{"formula": "Si10PH7F", "sg": "R-3", "xc": "ML-r2SCAN+rVV10", "energy of cohesion [eV/atom]": 3.8}
{"formula": "Rb6PtGa4Se10", "sg": "C2/m", "xc": "ML-r²SCAN", "energy of cohesion [eV/atom]": 3.3}
{"formula": "Sc2Ga", "sg": "Fm-3m", "xc": "ML-r²SCAN", "energy of cohesion [eV/atom]": 4.1}
{"formula": "SrBaF4", "sg": "P4/mmm", "xc": "ML-r2SCAN+rVV10", "energy of cohesion [eV/atom]": 5.5}
{"formula": "Li4Au2InSn", "sg": "P4/mmm", "xc": "ML-r²SCAN", "energy of cohesion [eV/atom]": 2.8}
{"formula": "MgHf4Nb6Sn4C8", "sg": "R-3m", "xc": "ML-r²SCAN", "energy of cohesion [eV/atom]": 6.8}
{"formula": "Ca2PtAu2", "sg": "C2/m", "xc": "ML-r²SCAN", "energy of cohesion [eV/atom]": 4.2}
{"formula": "Y3VGe12", "sg": "P422", "xc": "ML-r²SCAN", "energy of cohesion [eV/atom]": 4.3}
{"formula": "Mg2Cr2Fe3PS8", "sg": "P21", "xc": "ML-r²SCAN", "energy of cohesion [eV/atom]": 4.1}
{"formula": "RaHf5ScSb2N6", "sg": "R-3m", "xc": "ML-r²SCAN", "energy of cohesion [eV/atom]": 6.4}
{"formula": "BiSe", "sg": "Pm", "xc": "ML-r2SCAN+rVV10", "energy of cohesion [eV/atom]": 2.9}
{"formula": "RbMg(CO3)F", "sg": "P-62m", "xc": "ML-r²SCAN", "energy of cohesion [eV/atom]": 5.2}
{"formula": "La2VInFeAu8", "sg": "R3m", "xc": "ML-r²SCAN", "energy of cohesion [eV/atom]": 4.1}
{"formula": "Li2NiGa", "sg": "F-43m", "xc": "ML-r²SCAN", "energy of cohesion [eV/atom]": 2.9}
{"formula": "Y6NiPd", "sg": "Pmc21", "xc": "ML-r²SCAN", "energy of cohesion [eV/atom]": 4.5}
{"formula": "NiIr4MgGa2", "sg": "P4/mmm", "xc": "ML-r²SCAN", "energy of cohesion [eV/atom]": 5.5}